chalcopyrite-ordered GaSb0.5As0.5 by ML-r2SCAN+rVV10 and r2SCAN => largest clamped film e31f 0.279 C/m²
PdBaS in No. 198 by ML-DFT (r2SCAN) => largest clamped film e31f 0.245 C/m²
CaHAsO4 in No. 1 by ML-DFT (r2SCAN) => largest clamped film e31f 0.228 C/m²
BeMgSi2As4 in No. 82 by ML-DFT (r2SCAN) => largest clamped film e31f 0.094 C/m²
Mn2FeAsO6 in No. 146 by ML-r2SCAN+U and HSE06 => largest clamped film e31f 0.91 C/m²
Sc2Se2S in No. 36 by ML-r2SCAN+rVV10 and r2SCAN => largest clamped film e31f 0.349 C/m²
Sr2BiIn3O8 in R3m by ML-DFT (r2SCAN) => largest clamped film e31f 0.78 C/m²
Ag2SiSe2S in No. 36 by ML-r2SCAN+rVV10 and r2SCAN => largest clamped film e31f 0.318 C/m²
InGaSe3 in Cmc21 by ML-r2SCAN+rVV10 and r2SCAN => largest clamped film e31f 0.192 C/m²
Sr2ScInS5 in No. 36 by ML-DFT (r2SCAN) => largest clamped film e31f 0.291 C/m²
LuCuZnAs2 in P3m1 by ML-r2SCAN+rVV10 and r2SCAN => largest clamped film e31f 0.81 C/m²
CsTlHgCl4 in No. 152 by ML-r2SCAN+rVV10 and r2SCAN => largest clamped film e31f 0.216 C/m²
InBS3 in No. 169 by ML-DFT (r2SCAN) => largest clamped film e31f 0.114 C/m²
BaLa2HfO6 in No. 146 by ML-DFT (r2SCAN) => largest clamped film e31f 0.51 C/m²
CrNiMoO6 in No. 102 by ML-r2SCAN+U and HSE06 => largest clamped film e31f 0.93 C/m²
Zn3Bi2SeTe5 in No. 146 by ML-DFT (r2SCAN) => largest clamped film e31f 0.218 C/m²
HfSnO4 in No. 18 by ML-DFT (r2SCAN) => largest clamped film e31f 0.117 C/m²
strontium pyroniobate (Sr2Nb2O7) in No. 36 by ML-DFT (r2SCAN) => largest clamped film e31f 2.87 C/m²
Mg3POTe3 in Cm by ML-DFT (r2SCAN) => largest clamped film e31f 0.41 C/m²
Tm2GeMoO8 in No. 82 by ML-DFT (r2SCAN) => largest clamped film e31f 3.33 C/m²
YFeCo4P6O24 in No. 115 by ML-DFT (r2SCAN) => largest clamped film e31f 0.341 C/m²
LaSiAsS in No. 156 by ML-r2SCAN+rVV10 and r2SCAN => largest clamped film e31f 0.334 C/m²
Co4GeS8 in F-43m by ML-DFT (r2SCAN) => largest clamped film e31f 0.057 C/m²
CaBi2O4 in No. 80 by ML-DFT (r2SCAN) => largest clamped film e31f 0.86 C/m²
Lu3AsO7 in No. 20 by ML-DFT (r2SCAN) => largest clamped film e31f 0.40 C/m²
LiSr4CuO4(CO3)2 in No. 121 by ML-DFT (r2SCAN) => largest clamped film e31f 0.78 C/m²
ordered GaP0.75As0.25 in No. 215 by ML-r2SCAN+rVV10 and r2SCAN => largest clamped film e31f 0.176 C/m²
AgScSeS in No. 9 by ML-r2SCAN+rVV10 and r2SCAN => largest clamped film e31f 0.58 C/m²
ordered Mg0.25Hg0.25Zn0.5S in No. 121 by ML-DFT (r2SCAN) => largest clamped film e31f 0.337 C/m²
AgGaSeTe in No. 9 by ML-r2SCAN+rVV10 and r2SCAN => largest clamped film e31f 0.234 C/m²
Na4B3Si3O12Cl in P-43n by ML-DFT (r2SCAN) => largest clamped film e31f 0.222 C/m²
Sr2SnO4 in Ama2 by ML-r2SCAN+rVV10 and r2SCAN => largest clamped film e31f 1.30 C/m²